Estimates from a network trained on simulations for real and hypothetical materials

* CsAg2TaS4 [P-421c]: ML-r2SCAN+rVV10 m_e* 1.36 m₀
* bilayer La₂GeBr₂: ML-r2SCAN+rVV10 (remark: this method failed a lab check) reversible work of separation per unit interface area 0.204 J/m2
* Ba₅Al₅Pb [P-6m2, no. 187]: ML-r²SCAN predicted E_gap 0.00 eV
* Ir₂P (111)/SrTiO₃ (100) stack: ML-r2SCAN+rVV10 (remark: this method failed a lab check) work of separation (WoS) 1.53 J/m2